Surrogate-model predictions

Within ML-HSE, Lu on Hf's site next to a vacancy of Hf in HfO2 [Pca21] is found to have a binding energy (positive if they attract) (Lu_Hf(-1) + v_Hf(-1) → Lu_Hf–v_Hf(-2)) of 0.06 eV.
A complex of a Zn dopant on an In site and a vacancy on the O sublattice in bixbyite In₂O₃ [Ia3̄] was studied in estimated HSE, where its binding energy (positive if they attract) (between neutral defects) equals 3.15 eV.
A complex of a La dopant on an Al site and the H interstitial in aluminum nitride (AlN) was studied in estimated HSE, where its binding energy (positive if they attract) (La_Al(0) + H_i(+1) → La_Al–H_i(+1)) equals 0.87 eV.
A complex of an Al dopant on a Zn site and a Mo dopant on a Zn site in zinc oxide (ZnO) was studied in estimated HSE, where its binding energy (positive if they attract) (Al_Zn(+1) + Mo_Zn(+3) → Al_Zn–Mo_Zn(+4)) equals -1.41 eV.
Within ML-estimated HSE, a complex of a vacancy on the Ge sublattice and the Li interstitial in tetragonal GeO₂ is found to have a binding energy (positive if they attract) (Fermi level at the conduction band's bottom) of 3.72 eV.
A complex of a Cd dopant on an In site and a Ta dopant on an In site in indium phosphide (InP) was studied in ML-predicted HSE, where its binding energy (positive if they attract) (Cd_In(-1) + Ta_In(+2) → Cd_In–Ta_In(+1)) equals 0.61 eV.
Within ML-HSE, a complex of a Cd dopant on a Si site and a N dopant on a C site in zinc-blende SiC is found to have a binding energy (positive if they attract) (Cd_Si(-1) + N_C(+1) → Cd_Si–N_C(0)) of 1.44 eV.
A complex of a F dopant on a N site and a Mg dopant on a B site in c-BN was studied in surrogate HSE, where its binding energy (positive if they attract) (Fermi level at the conduction band's bottom) equals 1.61 eV.
A complex of a Mn dopant on a Ti site and a Ta dopant on a Ti site in antiferrodistortive SrTiO₃ was studied in ML-HSE, where its binding energy (positive if they attract) (Mn_Ti(+1) + Ta_Ti(+1) → Mn_Ti–Ta_Ti(+2)) equals -0.02 eV.
Within estimated HSE, a complex of a Sc dopant on a La site and a Se dopant on an O site in rhombohedral perovskite LaAlO₃ is found to have a binding energy (positive if they attract) (Fermi level at the conduction band's bottom) of 0.51 eV.
A complex of a Be dopant on a Ga site and a Nb dopant on a Ga site in gallium nitride (GaN) was studied in ML-predicted HSE, where its binding energy (positive if they attract) (between neutral defects) equals 2.94 eV.